Estimates from a network trained on simulations for possibly hypothetical materials (not calculations)

Ba13Np2Nb2Si4O30 (Cmm2), neutral O vacancy, O-rich | ML-r2SCAN meta-GGA | energy of formation 5.45 eV
thorium mononitride (Fm-3m), neutral Th vacancy, Th-rich limit | ML-r2SCAN meta-GGA | energy of formation 2.48 eV
HgCu2GeTeSe3 (Cm), neutral Cu vacancy, Cu-rich limit | ML-r2SCAN meta-GGA | energy of formation 0.18 eV
SrMg5O6 (C2/m), neutral Mg vacancy, Mg-rich | ML-r2SCAN meta-GGA | energy of formation 7.24 eV
AlInAg2Te2Se2 (C2), neutral Se vacancy, Se-rich limit | ML-r2SCAN meta-GGA | energy of formation 2.27 eV
BiNi2Ca2 (Immm), neutral Ca vacancy, Ca-rich limit | ML-r2SCAN meta-GGA | energy of formation 1.99 eV
Al3Tl (P63/mmc), neutral Tl vacancy, Tl-rich limit | ML-r2SCAN meta-GGA | energy of formation 0.26 eV
SbSiP3 (R-3), neutral P vacancy, P-rich | ML-r2SCAN meta-GGA | energy of formation 1.45 eV
K2Li2HfSe4 (C222), neutral Se vacancy, Se-rich | ML-r²SCAN+rVV10 | energy of formation 4.58 eV
Bi3SbO7 (P-1), neutral O vacancy, O-rich limit | ML-r2SCAN meta-GGA | energy of formation 2.95 eV
Sc2Ba2O5 (Pna21), neutral O vacancy, O-rich limit | ML-r2SCAN meta-GGA | energy of formation 6.33 eV
Cu7Se4 (Cmm2), neutral Cu vacancy, Cu-rich limit | ML-r2SCAN meta-GGA | energy of formation 0.03 eV
TiCrLaCaO6 (Pc), neutral O vacancy, O-rich limit | ML-r²SCAN+U | energy of formation 5.81 eV
Sb2AuTe (R-3m), neutral Sb vacancy, Sb-rich | ML-r²SCAN+rVV10 | energy of formation 0.16 eV
MnSe2 (Pa-3), neutral Se vacancy, Se-rich | ML-r2SCAN meta-GGA | energy of formation 1.24 eV
Zn3BeTe4 (I-42m), neutral Te vacancy, Te-rich limit | ML-r²SCAN+rVV10 | energy of formation 3.52 eV